Machine-learning estimates, not calculations

1. Pnma IrSi(011) on P4/mmm NbIr(101): estimated r2SCAN+rVV10 work of separation 3.9 J/m²
2. Nb3Al2C(100) [P4132] grown on NbC(100) [Fm-3m]: estimated r2SCAN+rVV10 work of separation 3.19 J/m²